Compound, Symmetry, Case, Theory, Remark, Result
ZnAl2VO6, C2/c, -, ML-r2SCAN+U, -, effective mass of electrons 8.3 m_0
K4BeCd3Fe2Te8, P-4m2, point defect Sb_{Te}, ML-r2SCAN with HSE06 band edges, further charges may be stable, (0/−1) thermodynamic transition level above the valence band edge 0.73 eV
NiAl(110) on CaCO3(10−14) (calcite structure), -, -, ML-r2SCAN+rVV10 with HSE06 band edges, -, Schottky barrier to the conduction band 3.44 eV
P63mc BeO(10-10) on P42/nmc HfO2(001), -, -, ML-r2SCAN+rVV10, this method failed a lab check, interfacial work of separation 1.31 J m⁻²
ordered Al0.125Ga0.875Sb, F-43m, "paired Ga-on-Al and Al-on-Ga antisites, charge: 0", ML-r2SCAN+rVV10, -, swap energy ΔE_swap for two nearby atoms -0.09 eV
ordered Ta0.25Nb0.75C, R-3m, -, ML-r2SCAN, -, plasma frequency ωp 6.74 eV
Pb(111) on TiO2(110) (brookite structure), -, -, ML-r2SCAN+rVV10 with HSE06 band edges, -, Schottky barrier to the conduction band 0.43 eV
TiVCo2SnBi(101), P-4m2, from the bulk band edges, ML-HSE06, -, ionization potential (IP) 4.51 eV
MgSc6NbNi4B4, P2, -, ML-r2SCAN, -, rigidity modulus 57 GPa
amorphous Ga0.4Se0.57S0.03, -, -, ML-r2SCAN with HSE06's shift, a learned potential made the glass; this method failed a lab check, predicted Tauc band gap 1.81 eV
amorphous Fe53Co26B17Y4, -, -, ML-r2SCAN, a learned potential made the glass, formation energy 0.02 eV per atom
Li2NiP2S6, P312, "point defect F_{S}, in the growth environment that most promotes this defect", ML-r2SCAN with HSE06 band edges, further charges may be stable, formation energy ΔEf with the Fermi level at the center of the bandgap 1.51 eV
Al8Cr3O15, P2/m, -, ML-r2SCAN+rVV10, -, effective mass (holes) 9.4 m_0
Sc4CuC2S, P-6m2, -, ML-r2SCAN, -, predicted band gap Eg 0.00 eV
Sc4Cu5Se3, Cm, -, ML-HSE06, -, predicted band gap Eg 0.00 eV
P4/nmm CaHI(001) on P42/mnm SnO2(100), -, -, ML-r2SCAN+rVV10 with HSE06 band edges, -, VBO (CaHI relative to SnO2) 2.32 eV
PrMg3Ag7Br4F24, Cmmm, -, ML-HSE06, 4f levels left out, predicted band gap Eg 0.06 eV
Ca3Pt3Pb8W6O32, R3m, -, ML-r2SCAN, -, bulk elastic modulus 120 GPa
Cs2NaY(GaH4)6, Fm-3, -, ML-r2SCAN, -, effective mass of electrons 1.12 m_0
"amorphous SiO2/HfO2 with an oxide layer of 50% P and 50% W, at 3.6×10¹⁴ cations/cm²", -, -, ML-r2SCAN, a learned potential made the glass; this method failed a lab check; the HfO2 is largely crystalline, Vt shift -0.353 V
Rb3MnBr5, I4/mcm, -, ML-r2SCAN+U+rVV10, -, effective mass of electrons 5.3 m_0
amorphous SiO2/HfO2 gate stack with 75% Nd–25% Be oxide dipole layer, -, -, ML-r2SCAN, a learned potential made the glass; this method failed a lab check; the HfO2 is largely crystalline, Vt shift -0.463 V
Ag contact to GaN(000-1), -, -, ML-r2SCAN, -, areal energy density of the interface 1.67 J m⁻²
ordered CaTe0.5Se0.5, Pmm2, -, ML-r2SCAN+rVV10, -, average linear thermal expansion coefficient at 300 K 13.3 ×10⁻⁶ K⁻¹